Machine-learning estimates, not calculations

Crystal & Space group & System & Method & Result \\
\hline
bixbyite In2O3 & Ia-3 & Mo on In's site next to Y on In's site & ML-predicted HSE06 & binding energy when E_F lies at the host's own trapped hole's level 0.11 eV \\
β-Ga2O3 & - & single Cl interstitial paired with S substituting for O at nearest-neighbour distance & ML-estimated HSE06 & binding energy (attraction positive) for S_O(+2) + Cl_i(+1) → S_O–Cl_i(+3) 0.02 eV \\
bulk 2H-MoS2 & - & nearest-neighbor pair of an extra, interstitial oxygen atom and a Ni_Mo substitution & ML-HSE06 & pair binding energy at total charge -3 0.19 eV \\
monoclinic ZrO2 & - & complex of Hf replacing a Zr atom and substitutional In on the Zr sublattice & ML-predicted HSE06 & fixed-charge binding energy for Hf_Zr(0) + In_Zr(+1) → Hf_Zr–In_Zr(+1) -0.02 eV \\